{"formula": "CuMg2AlTe4", "sg": "Pca2_1, No. 29", "xc": "ML-r²SCAN", "r2SCAN electronic dielectric constant": 6.4}
{"formula": "two-layer MgCl2", "xc": "ML-r2SCAN+rVV10", "remark": "this method failed a lab check", "reversible work of separation per unit interface area [J/m2]": 0.17}
{"formula": "NaCdVCl6", "sg": "C2/c, No. 15", "xc": "ML-r2SCAN+U+rVV10", "hole effective mass [m0]": 8}
{"formula": "InxGa1−xAs (x = 0.375)/AlAs1−xPx (x = 0.9375) heterojunction (substrate: GaAs(001))", "xc": "ML-HSE06 with spin–orbit coupling", "remark": "this method failed a lab check", "band offset CBM(AlAs0.0625P0.9375) − CBM(In0.375Ga0.625As) [eV]": 0.0}
{"formula": "a-Si31.7Ti3.5O53.1N11.7", "xc": "an ML model of a learned potential", "mass density ρ_m [g/cc]": 2.5}
{"formula": "Cs3NpH6", "sg": "C2/m", "xc": "ML-r²SCAN", "conduction-band effective mass [m0]": 0.9}
{"formula": "Cu2As on diamond(001)", "xc": "ML-r2SCAN with HSE06 band edges", "remark": "this method failed a lab check", "Schottky barrier height for electrons [eV]": 4.4}
{"formula": "N-ended Ta2N (0001) (ε-Fe2N type)–Al (111) interface", "xc": "ML-r2SCAN+rVV10", "remark": "this method failed a lab check", "interfacial cleavage energy [J/m2]": 2.2}
{"formula": "Ba2H2Se", "sg": "P-3m1", "case": "neutral Se vacancy, Se-rich", "xc": "ML-r2SCAN+rVV10", "E_f [eV]": 4.6}
{"formula": "paralstonite barium calcium carbonate", "case": "Cl-for-O substitution (Cl_{O}), growth conditions most conducive to defect formation", "xc": "ML-r2SCAN with HSE06 band edges", "remark": "further charges may be stable", "formation energy with the Fermi level at midgap [eV]": 3.2}
{"formula": "BaCaS2", "sg": "P-3m1", "xc": "ML-r2SCAN+rVV10", "shear modulus of elasticity [GPa]": 32}
{"formula": "Ag4CaW3O12", "sg": "P2/c, No. 13", "xc": "ML-PBEsol", "bulk modulus [GPa]": 81}
{"formula": "H15C17IO9", "sg": "Pm, No. 6", "xc": "ML-r2SCAN+rVV10", "shear modulus of elasticity [GPa]": 6}
{"formula": "amorphous silicon-carbon-oxygen-hydrogen (18 at.% Si, 33 at.% C, 11 at.% O and 38 at.% H, 2.129 g/cc)", "xc": "ML-r2SCAN+rVV10", "remark": "a learned potential made the glass", "formation energy [eV atom⁻¹]": -0.4}
{"formula": "MgTe2O5 (110) with a P (010) overlayer", "xc": "ML-r2SCAN+rVV10 with HSE06 band edges", "band offset VBM(P) − VBM(MgTe2O5) [eV]": 1.5}
{"formula": "Na3Y4AgSe2S6", "sg": "R-3m, No. 166", "case": "neutral Na vacancy defect (Vac_{Na}), Na-rich growth conditions", "xc": "ML-r²SCAN", "E_f [eV]": 3.2}